# Learned estimates of DFT results for possibly hypothetical materials

monoclinic NbOI2 (niobium oxide diiodide) (C2)
functional: ML-r2SCAN + spin-orbit coupling
spin-orbit-induced spin splitting in the valence band: 13.17 meV

monoclinic InCs3Se3 (P21/c)
functional: ML-r2SCAN + spin-orbit coupling
spin-orbit-induced spin splitting in the valence band: 0.00 meV

Li2MgCO4 (Pc)
functional: ML-r2SCAN + spin-orbit coupling
spin-orbit-induced spin splitting in the valence band: 0.01 meV

orthorhombic GaRb4Sb2P (Aea2)
functional: ML-r2SCAN + spin-orbit coupling
spin-orbit-induced spin splitting in the valence band: 0.32 meV

monoclinic Y2NI2Cl (P21/c)
functional: ML-r2SCAN + spin-orbit coupling
spin-orbit-induced spin splitting in the valence band: 0.00 meV

rhombohedral PaKN2 (R-3m)
functional: ML-r2SCAN + spin-orbit coupling
spin-orbit-induced spin splitting in the valence band: 0.00 meV

tetragonal Sn3AgCs3S8 (P4/nbm)
functional: ML-r2SCAN + spin-orbit coupling
spin-orbit-induced spin splitting in the valence band: 0.00 meV

triclinic SbI3Cl8 (P-1)
functional: ML-r2SCAN + spin-orbit coupling
spin-orbit-induced spin splitting in the valence band: 0.00 meV

monoclinic AlFrO2 (C2/c)
functional: ML-r2SCAN + spin-orbit coupling
spin-orbit-induced spin splitting in the valence band: 0.00 meV

monoclinic YTmSiW2O10 (P21/c)
functional: ML-r2SCAN + spin-orbit coupling
spin-orbit-induced spin splitting in the valence band: 0.00 meV

LaPbF7 (P21/c)
functional: ML-r2SCAN + spin-orbit coupling
spin-orbit-induced spin splitting in the valence band: 0.00 meV

Sr3SbCl3 (Pm-3m)
functional: ML-r2SCAN + spin-orbit coupling
spin-orbit-induced spin splitting in the valence band: 0.00 meV

orthorhombic BaS2O9Te (Pnma)
functional: ML-r2SCAN + spin-orbit coupling
spin-orbit-induced spin splitting in the valence band: 0.00 meV

Zn2Sc2O5 (R3m)
functional: ML-r2SCAN + spin-orbit coupling
spin-orbit-induced spin splitting in the valence band: 0.03 meV

tetragonal Ge3Te2Se (P4/mbm)
functional: ML-r2SCAN + spin-orbit coupling
spin-orbit-induced spin splitting in the valence band: 0.00 meV

orthorhombic WNbTbO7 (Ama2)
functional: ML-r2SCAN + spin-orbit coupling
spin-orbit-induced spin splitting in the valence band: 0.09 meV

triclinic AlZr6Na13Si9O38 (P-1)
functional: ML-r2SCAN + spin-orbit coupling
spin-orbit-induced spin splitting in the valence band: 0.00 meV

C5H6N3Cl (P-1)
functional: ML-r2SCAN + spin-orbit coupling
spin-orbit-induced spin splitting in the valence band: 0.00 meV

orthorhombic SrBa3Te2Se2 (Cmm2)
functional: ML-r2SCAN + spin-orbit coupling
spin-orbit-induced spin splitting in the valence band: 0.00 meV

monoclinic RbUO5Y (P21/c)
functional: ML-r2SCAN + spin-orbit coupling
spin-orbit-induced spin splitting in the valence band: 0.00 meV

tetragonal Ba3O4 (I4mm)
functional: ML-r2SCAN + spin-orbit coupling
spin-orbit-induced spin splitting in the valence band: 0.33 meV

orthorhombic InFeO5P (Pnna)
functional: ML-r2SCAN + spin-orbit coupling
spin-orbit-induced spin splitting in the valence band: 0.00 meV

trigonal SnGe4O9 (P321)
functional: ML-r2SCAN + spin-orbit coupling
spin-orbit-induced spin splitting in the valence band: 1.94 meV

monoclinic Fr2SiS4 (C2/m)
functional: ML-r2SCAN + spin-orbit coupling
spin-orbit-induced spin splitting in the valence band: 0.00 meV

trigonal ZnCa2S3 (P-3m1)
functional: ML-r2SCAN + spin-orbit coupling
spin-orbit-induced spin splitting in the valence band: 0.00 meV

trigonal Fr3YP2O8 (P-3m1)
functional: ML-r2SCAN + spin-orbit coupling
spin-orbit-induced spin splitting in the valence band: 0.00 meV

rhombohedral ZnKP3O9 (R3)
functional: ML-r2SCAN + spin-orbit coupling
spin-orbit-induced spin splitting in the valence band: 0.23 meV

hexagonal N9H21O4P (P63)
functional: ML-r2SCAN + spin-orbit coupling
spin-orbit-induced spin splitting in the valence band: 0.01 meV

orthorhombic SrH2 (strontium hydride) (Pbca)
functional: ML-r2SCAN + spin-orbit coupling
spin-orbit-induced spin splitting in the valence band: 0.00 meV

hexagonal BaPtO3 (barium platinate) (P63cm)
functional: ML-r2SCAN + spin-orbit coupling
spin-orbit-induced spin splitting in the valence band: 0.00 meV

SrIn2SnCl6 (R3)
functional: ML-r2SCAN + spin-orbit coupling
spin-orbit-induced spin splitting in the valence band: 2.14 meV

rhombohedral HgPbCl2 (R-3m)
functional: ML-r2SCAN + spin-orbit coupling
spin-orbit-induced spin splitting in the valence band: 0.00 meV